# Machine-learning estimates

When the (Hf_Sn + Sn_Hf) defect complex in La18Hf3Ta2Al24Sn18 in P6/mmm (charge: 0) is calculated with ML-r2SCAN, the energy to exchange two nearby atoms is 1.57 eV.
We ran ML-r2SCAN on the (Zn_Si + Si_Zn) defect complex in ZnSi3 in P-4m2 (charge: 0) and found that its energy to exchange two nearby atoms is 0.78 eV.
We ran ML-r2SCAN on the (Ru_Ba + Ba_Ru) defect complex in Ba4RuO6 in R-3c (charge: 0) and found that its energy to exchange two nearby atoms is 3.57 eV.
We ran ML-r2SCAN on Mo and Co on each other's sites in Mo3CoNi3 in Cmcm (charge: 0) and found that its energy to exchange two nearby atoms is 0.66 eV.
We ran ML-r2SCAN+rVV10 on the (Tl_S + S_Tl) defect complex in TlFe2S2 in Cmcm (charge: 0) and found that its energy to exchange two nearby atoms is 3.55 eV.
When the (Ge_Pd + Pd_Ge) defect complex in BaPd2Ge2 in P4/nmm (charge: 0) is calculated with ML-r2SCAN, the energy to exchange two nearby atoms is 0.76 eV.
When Cr and La on each other's sites in La4CrOS6 in Cm (charge: 0) is calculated with ML-r2SCAN, the energy to exchange two nearby atoms is 2.70 eV.
We ran ML-r2SCAN on the (Sn_Co + Co_Sn) defect complex in Co4Sn5 in C2/m (charge: 0) and found that its energy to exchange two nearby atoms is 1.87 eV.
When Pt and Ni on each other's sites in CoNiPt in Imm2 (charge: 0) is calculated with ML-r2SCAN, the energy to exchange two nearby atoms is 0.15 eV.
We ran ML-r2SCAN+rVV10 on the (Ge_Ti + Ti_Ge) defect complex in GeTiTe3 in P-31m (charge: 0) and found that its energy to exchange two nearby atoms is 1.33 eV.
We ran ML-r2SCAN on the (Hf_S + S_Hf) defect complex in MgScHfS4 in Imma (charge: 0) and found that its energy to exchange two nearby atoms is 6.53 eV.
We ran ML-r2SCAN on In and Te on each other's sites in InTeP in C2/m (charge: 0) and found that its energy to exchange two nearby atoms is 2.02 eV.
When one barium and one vanadium atom with their lattice sites swapped in Ba3V2O in Pbam (charge: 0) is calculated with ML-r2SCAN+rVV10, the energy to exchange two nearby atoms is 2.66 eV.
When the (Pd_Cu + Cu_Pd) defect complex in Mg3Pd2Cu in Cmmm (charge: 0) is calculated with ML-r2SCAN, the energy to exchange two nearby atoms is 0.10 eV.
We ran ML-r2SCAN on the (Cd_Nb + Nb_Cd) defect complex in CdNb4O11 in P6_322 (charge: 0) and found that its energy to exchange two nearby atoms is 1.62 eV.
When the (Ni_As + As_Ni) defect complex in Ni31As12 in P321 (charge: 0) is calculated with ML-r2SCAN, the energy to exchange two nearby atoms is 1.86 eV.
We ran ML-r2SCAN on La and F on each other's sites in LaF5 in P6/mmm (charge: 0) and found that its energy to exchange two nearby atoms is 4.46 eV.
We ran ML-r2SCAN on the (Ir_Pt + Pt_Ir) defect complex in PtIrO4 in P2/c (charge: 0) and found that its energy to exchange two nearby atoms is 0.12 eV.
When Fe and Ge on each other's sites in Fe2GeO4 in I41/amd (charge: 0) is calculated with ML-r2SCAN, the energy to exchange two nearby atoms is 1.73 eV.
We ran ML-r2SCAN on Hf and Rh on each other's sites in Hf6NbRh5 in Immm (charge: 0) and found that its energy to exchange two nearby atoms is 1.49 eV.
We ran ML-r2SCAN on one titanium and one vanadium atom with their lattice sites swapped in Ti5VN6 in C2/m (charge: 0) and found that its energy to exchange two nearby atoms is 0.10 eV.
When the (Sb_Si + Si_Sb) defect complex in Ge11Si18Sb3 in P1 (charge: 0) is calculated with ML-r2SCAN, the energy to exchange two nearby atoms is -0.07 eV.
We ran ML-r2SCAN on Cr and Te on each other's sites in MnCr2Te4 in C2/m (charge: 0) and found that its energy to exchange two nearby atoms is 4.99 eV.
We ran ML-r2SCAN on Zn and Ge on each other's sites in ZnGeAsP in I212121 (charge: 0) and found that its energy to exchange two nearby atoms is 0.83 eV.
When the (Si_Y + Y_Si) defect complex in Y6Si3SeO2 in C2/m (charge: 0) is calculated with ML-r2SCAN, the energy to exchange two nearby atoms is 6.52 eV.
When the (B_Ni + Ni_B) defect complex in Zr6Ni2B5N4 in I4/mmm (charge: 0) is calculated with ML-r2SCAN, the energy to exchange two nearby atoms is 2.62 eV.
When the (Tc_Sc + Sc_Tc) defect complex in ScTcO4 in I4_1md (charge: 0) is calculated with ML-r2SCAN, the energy to exchange two nearby atoms is 0.37 eV.
We ran ML-r2SCAN on the (Pd_Ga + Ga_Pd) defect complex in CaPdGa in Pnma (charge: 0) and found that its energy to exchange two nearby atoms is 0.79 eV.
We ran ML-r2SCAN on the (Pd_La + La_Pd) defect complex in LaPd4Bi4 in I4/m (charge: 0) and found that its energy to exchange two nearby atoms is 2.63 eV.
We ran ML-r2SCAN on the (Ru_Nb + Nb_Ru) defect complex in Ta4NbRu in Cmmm (charge: 0) and found that its energy to exchange two nearby atoms is 0.19 eV.
We ran ML-r2SCAN+rVV10 on Pt and Te on each other's sites in Pt2Te5 in C2/m (charge: 0) and found that its energy to exchange two nearby atoms is 2.01 eV.
When the (Zr_Si + Si_Zr) defect complex in zirconium monosilicide in Pnma (charge: 0) is calculated with ML-r2SCAN, the energy to exchange two nearby atoms is 5.67 eV.